# Approximate values from a learned model (not calculations)

ML-r²SCAN gives B4 Th1 Zr4 (space group P4_2/nmc) a reflectance (633 nm) of 53.1 %.
ML-r²SCAN predicts that B1 Nb1 V2 (space group Cmcm) has a reflectance (633 nm) of 55.7 %.
ML-r²SCAN+rVV10 gives B1 N4 Sr7 Zn1 (space group Pmmm) a reflectance (633 nm) of 21.9 %.
ML-r²SCAN gives Hf1 Zn5 (space group P-31m) a reflectance (633 nm) of 54.5 %.
ML-r²SCAN gives SrZr5FeAsO4 (space group Cmmm) a reflectance (633 nm) of 43.1 %.
ML-r²SCAN predicts that Ge3 Pt4 Se2 Si1 (space group P-4m2) has a reflectance (633 nm) of 50.2 %.
ML-r²SCAN+rVV10 gives Al3 Ba8 Cu1 (space group R-3m) a reflectance (633 nm) of 48.6 %.
ML-r²SCAN predicts that Ba4Mg4GaSn4Ge (space group R-3m) has a reflectance (633 nm) of 45.8 %.
ML-r²SCAN gives Pt1 Re6 W5 (space group Immm) a reflectance (633 nm) of 60.9 %.
ML-r²SCAN predicts that Ir1 Pt3 (space group R-3m) has a reflectance (633 nm) of 78.7 %.
ML-r²SCAN gives Ru3Ga2Sn (space group Cmmm) a reflectance (633 nm) of 33.0 %.
ML-r²SCAN gives La4 P1 Sb1 Te2 (space group P2/m) a reflectance (633 nm) of 23.6 %.
ML-r²SCAN gives Ga3 Ti1 Zr5 (space group P6_3/mcm) a reflectance (633 nm) of 52.0 %.
ML-r²SCAN gives Ga1 Y8 Zn2 (space group C2/m) a reflectance (633 nm) of 55.6 %.
ML-r²SCAN+rVV10 gives Pd2 Se3 Sn1 (space group P-3m1) a reflectance (633 nm) of 56.5 %.
ML-r²SCAN predicts that Sc3 Ta1 Ti2 Zr1 (space group Imm2) has a reflectance (633 nm) of 56.5 %.
ML-r²SCAN predicts that La2 Mg3 Sr1 (space group P4/mmm) has a reflectance (633 nm) of 59.2 %.
ML-r²SCAN predicts that B4 Ca2 Co3 Pd2 (space group Fmmm) has a reflectance (633 nm) of 53.4 %.
ML-r²SCAN predicts that Ge4 Ta3 Zr3 (space group Amm2) has a reflectance (633 nm) of 51.8 %.
ML-r²SCAN predicts that Ca2 Ni3 (space group Cmce) has a reflectance (633 nm) of 54.3 %.
ML-r²SCAN predicts that V10Ge6B (space group P-31m) has a reflectance (633 nm) of 53.5 %.
ML-r²SCAN gives Pd4 Pt6 Rh2 Sn14 Zn3 (space group F-43m) a reflectance (633 nm) of 55.6 %.
ML-r²SCAN gives Ca4Ni3Sn (space group Pmm2) a reflectance (633 nm) of 51.3 %.
ML-r²SCAN predicts that Ca2 Ga1 Mg3 (space group R-3m) has a reflectance (633 nm) of 76.6 %.